Surrogate-model predictions

## zinc-blende BAs, complex of substitutional Mg on the B site and the V_B defect at nearest-neighbour separation
ML-HSE06 results
equilibrium binding energy at mid-gap: 0.65 eV

## 3C-SiC in F-43m, Li_i-Mn_i complex
ML-HSE06 results
remark: shallow levels aren't counted
(+1/0) level measured from the valence band maximum: 2.19 eV

## monoclinic ZrO2 in P21/c, interstitial Cu beside a Ba atom occupying a Zr site
estimated HSE06 results
binding energy associated with Ba_Zr(+1) + Cu_i(+2) → Ba_Zr–Cu_i(+3): -0.08 eV

## CaF2 in Fm-3m, Co atom at an interstitial site with charge +3, fluorite-type
ML-predicted r2SCAN results
rate-limiting migration barrier: 2.38 eV

## La2O3 in P-3m1, C hopping via vacancies, hexagonal, on O's site, paired with a vacancy of O, charge -2
estimated r2SCAN results
migration energy: 2.18 eV

## 2H-WS2 in P63/mmc, Re at a W site next to Ti substituting for W
ML-HSE06 results
neutral complex dissociation energy: 1.44 eV

## zinc-blende GaAs, Ta atom occupying a Ga site beside substitutional Br on the As sublattice
ML-HSE06 results
complex binding energy for total charge +3: -0.42 eV

## wurtzite GaN in P63mc, first-neighbour pair formed by the P-on-Ga substitution and Mn occupying one Ga site
ML-estimated HSE06 results
remark: shallow levels aren't counted
+2/+1 ionization level above the VBM: 0.74 eV

## GaP in F-43m, mobile interstitial Pt, q = 0, zinc-blende
ML-predicted HSE06 results
activation energy for migration: 0.67 eV

## hexagonal BN, first-neighbour pair formed by a single B atom replacing N and the Lu-on-B substitution
ML-HSE06 results
remark: shallow levels aren't counted
E(+1/0) − E_VBM: 2.07 eV

## monoclinic HfO2 in P21/c, single Hf vacancy and one N atom in place of a host O atom on neighbouring sites
surrogate HSE06 results
complex binding energy with E_F at mid-gap: 0.1 eV

## antiferrodistortive SrTiO3, scandium atom occupying a titanium site paired with silicon substituting for oxygen
estimated HSE06 results
pair binding energy for a Fermi level at the host's own trapped hole's level: 0.52 eV

## wurtzite ZnO, In_int carrying total charge +1
estimated r2SCAN results
long-range migration barrier: 0.87 eV

## alpha-SnO, single P atom replacing Sn immediately neighbouring one Be atom in place of a host Sn atom
ML-HSE06 results
binding energy when E_F lies at mid-gap: 0.42 eV

## In0.5Ga0.5As, with In and Ga in alternate (001) planes (the real alloy is mostly random), Lu-on-Ga substitution adjacent to Mn substituting for Ga
surrogate HSE06 results
binding energy (positive if they attract) (between neutral defects): 0.07 eV

## Cu2O in Pn-3m, mobile interstitial Sb [+1], cuprite
ML-predicted r2SCAN results
energy barrier for diffusion (excluding formation): 0.58 eV

## HfZrO4 in Pc, B on Zr's site next to La on Zr's site, an ordered alloy
estimated HSE06 results
remark: shallow levels aren't counted
-2/-4 ionization level above the VBM: 5.54 eV

## diamond (C), substitutional F on the C site immediately neighbouring Be substituting for C
surrogate HSE06 results
remark: shallow levels aren't counted
0/-1 ionization level above the VBM: 2.12 eV

## ZnS in F-43m, Pt migration by the interstitial mechanism, zinc-blende, charge 0
ML-HSE06 results
activation energy for migration: 0.87 eV

## TiSi2 in Fddd, Sb_Ti–V_Ti complex, C54
ML-predicted r2SCAN results
hopping barrier for long-range diffusion: 3.99 eV

## YOF, substitutional Ba on the Y sublattice diffusing with a Y vacancy carrying total charge -4, rhombohedral
ML-estimated r2SCAN results
hopping barrier for long-range diffusion: 2.99 eV

## SiO2 in P3221, mobile interstitial H [+1], α-quartz
ML-r2SCAN results
diffusion barrier: 0.54 eV

## zircon, ZrSiO4, Ni_i interstitial beside an Al atom occupying a Zr site
estimated HSE06 results
remark: shallow levels aren't counted
E(0/-1) − E_VBM: 4.2 eV

## rhombohedral LaAlO3, Ta_Al-Ni_i pair
ML-estimated HSE06 results
complex binding energy for total charge +4: -0.51 eV